Properties predicted by machine learning for possibly hypothetical materials (not simulated directly)

When a trigonal SiO2(01-11)/Cu(111) junction is calculated with ML-r2SCAN+rVV10 (remark: this method failed a lab check), the work of separation (WoS) is 1.57 J m⁻².
When a CoSi2(111)/GaSb(100) junction is calculated with ML-r2SCAN+rVV10 (remark: this method failed a lab check), the work of separation (WoS) is 1.56 J m⁻².
We ran ML-r2SCAN+rVV10 on a Cu3Sn(001)/Nb3Si(100) junction (remark: this method failed a lab check) and found that its work of separation (WoS) is 3.11 J m⁻².
When a HfB12(100)/CuAlSe2(101) junction, coincidence cell 3 is calculated with ML-r2SCAN+rVV10 (remark: this method failed a lab check), the work of separation (WoS) is 1.33 J m⁻².
When a HfSiO4(100)/ZrS3(001) junction is calculated with ML-r2SCAN+rVV10 (remark: this method failed a lab check), the work of separation (WoS) is 0.34 J m⁻².
When a MgF2(110)/YB2(10-11) junction is calculated with ML-r2SCAN+rVV10 (remark: this method failed a lab check), the work of separation (WoS) is 0.92 J m⁻².
When P-3m1 CaCd2As2(10-11) on Fm-3m Au(111), fit 3 is calculated with ML-r2SCAN+rVV10 (remark: this method failed a lab check), the work of separation (WoS) is 1.30 J m⁻².
We ran ML-r2SCAN+rVV10 on a Re(10-10)/CsPbCl3(110) junction, coincidence cell 2 (remark: this method failed a lab check) and found that its work of separation (WoS) is 1.04 J m⁻².
We ran ML-r2SCAN+rVV10 on a ZrTe2(0001)/Ta4AlC3(0001) junction (remark: this method failed a lab check) and found that its work of separation (WoS) is 1.68 J m⁻².
When Pnma LaScO3(100) on R-3m KPrTe2(10-11) is calculated with ML-r2SCAN+rVV10 (remark: this method failed a lab check), the work of separation (WoS) is 0.73 J m⁻².
When an As2Te3(001)/TaC(100) junction is calculated with ML-r2SCAN+rVV10 (remark: this method failed a lab check), the work of separation (WoS) is 0.78 J m⁻².
We ran ML-r2SCAN+rVV10 on Pm-3m CsBr(110) on P63mc AlN(11-20) (remark: this method failed a lab check) and found that its work of separation (WoS) is 0.42 J m⁻².
When a Co2MnSi(110)/TiAl(110) junction is calculated with ML-r2SCAN+rVV10 (remark: this method failed a lab check), the work of separation (WoS) is 3.87 J m⁻².
We ran ML-r2SCAN+rVV10 on a WSe2(0001)/SrO(100) junction (remark: this method failed a lab check) and found that its work of separation (WoS) is 0.40 J m⁻².
We ran ML-r2SCAN+rVV10 on an Y2C(0001)/ScAlN2(110) [wurtzite (10-10)] junction (remark: this method failed a lab check) and found that its work of separation (WoS) is 1.97 J m⁻².
When a ZnWO4(010)/Si(110) junction is calculated with ML-r2SCAN+rVV10 (remark: this method failed a lab check), the work of separation (WoS) is 1.15 J m⁻².
When a NbSe3(001)/TeO2(101) junction is calculated with ML-r2SCAN+rVV10 (remark: this method failed a lab check), the work of separation (WoS) is 0.32 J m⁻².
When a CaSnF6(01-12)/TiO2(112) (I41/amd) junction is calculated with ML-r2SCAN+rVV10 (remark: this method failed a lab check), the work of separation (WoS) is 0.84 J m⁻².
When I4/mcm Pt3Ge(211) on C2/c Nb2O5(001) is calculated with ML-r2SCAN+rVV10 (remark: this method failed a lab check), the work of separation (WoS) is 1.04 J m⁻².
When a ZrTe2(0001)/AlAs(110) junction is calculated with ML-r2SCAN+rVV10 (remark: this method failed a lab check), the work of separation (WoS) is 0.22 J m⁻².
We ran ML-r2SCAN+rVV10 on I4/mmm Dy2O2Te(103) on P-4m2 CdZnTe2(112) [zincblende (110)] (remark: this method failed a lab check) and found that its work of separation (WoS) is 0.60 J m⁻².
We ran ML-r2SCAN+rVV10 on a cubic CdS(110)/BeO(11-20) junction (remark: this method failed a lab check) and found that its work of separation (WoS) is 0.33 J m⁻².
When a ZrPtGe(101)/rhombohedral Al2O3(0001) junction is calculated with ML-r2SCAN+rVV10 (remark: this method failed a lab check), the work of separation (WoS) is 2.03 J m⁻².
We ran ML-r2SCAN+rVV10 on an AlN(11-20)/hexagonal BN(0001) junction (remark: this method failed a lab check) and found that its work of separation (WoS) is 0.38 J m⁻².
When a GaO2H(100)/AlN(11-20) junction is calculated with ML-r2SCAN+rVV10 (remark: this method failed a lab check), the work of separation (WoS) is 1.62 J m⁻².
When an InGaP2(112) [zincblende (110)]/hexagonal YSi2(10-11) junction is calculated with ML-r2SCAN+rVV10 (remark: this method failed a lab check), the work of separation (WoS) is 1.06 J m⁻².
When Cmcm HfSi2(001) on I-42d CuAlS2(110) is calculated with ML-r2SCAN+rVV10 (remark: this method failed a lab check), the work of separation (WoS) is 1.04 J m⁻².
When a Ta2GaC(0001)/RhF3(01-12) junction is calculated with ML-r2SCAN+rVV10 (remark: this method failed a lab check), the work of separation (WoS) is 4.02 J m⁻².
When a Cr(100)/TeO2(101) junction is calculated with ML-r2SCAN+rVV10 (remark: this method failed a lab check), the work of separation (WoS) is 2.76 J m⁻².
We ran ML-r2SCAN+rVV10 on a MgCl2(0001)/HoTl(111) junction (remark: this method failed a lab check) and found that its work of separation (WoS) is 0.31 J m⁻².
We ran ML-r2SCAN+rVV10 on C2/c VS4(11-1) on F-43m GaN(110) (remark: this method failed a lab check) and found that its work of separation (WoS) is 0.63 J m⁻².
When Immm Rb2PtS2(001) on Pmc21 AlGaN2(110) [wurtzite (10-10)], fit 2 is calculated with ML-r2SCAN+rVV10 (remark: this method failed a lab check), the work of separation (WoS) is 0.46 J m⁻².